Values estimated by a neural network for real and hypothetical materials (not simulated directly):

We ran ML-r²SCAN+U on Nb₂Cu₃SnSbRh₂O₁₂ (space group #74) and found that its formation energy is -1.62 eV per atom.
We ran ML-r²SCAN on amorphous In47Bi19Sn19Si15 oxide (remark: a learned potential made the glass) and found that its static dielectric constant is 15.9.
We ran ML-r²SCAN+rVV10 with HSE06 band edges on the hexagonal CdS(0001)A/cubic BeS(111)B heterojunction and found that its valence offset (film less substrate) is 0.03 eV.
When Sn on Bi's site in BiGaTeO6 (space group P321) is calculated with ML-HSE06 (remark: further charges may be stable), the transition level above valence band (0/-1) is 1.99 eV.
When MgFeAs₂O₇ (space group #14) is calculated with ML-r²SCAN+U and HSE06, the static dielectric constant is 7.8.
We ran ML-r²SCAN+rVV10 with HSE06 band edges on 1L antimonene/Re(0001) (remark: this method failed a lab check) and found that its electron barrier is 0.76 eV.
We ran ML-r²SCAN on the (0 0 1) surface of BaAl₅Cu₂Pd (space group #12) and found that its work function is 2.02 eV.
When the (0 1 1) surface of VCoGe (space group #51) is calculated with an ML model of the study of adsorption in HSE06+D4 (starting from r²SCAN's structures), the adsorption energy of H by HSE06+D4 is -1.02 eV.